Rough figures, taken from calculations and perturbed at random

approximate HSE06 predicts that carbon replacing silicon neighboring carbon replacing nitrogen in β-Si3N4 has a trap depth Ec − Et (3+/2+) of 5.99 eV. approximate HSE06 gives a vacancy on the oxygen sublattice neighboring nitrogen replacing oxygen in monoclinic HfO2 in P2_1/c (remark: the host may rearrange around N_O–v_O(+5)) a trap depth Ec − Et (5+/4+) of 4.64 eV. approximate HSE06 gives a vacancy on the carbon sublattice neighboring chlorine replacing carbon in 4H-SiC (remark: Cl_C–v_C(+1) has rearranged away from the named sites) a trap depth Ec − Et (2+/+) of 1.49 eV. approximate HSE06 predicts that a vacancy on the oxygen sublattice in Si2N2O in Cmc2_1 has a trap depth Ec − Et (-/2-) of 0.28 eV.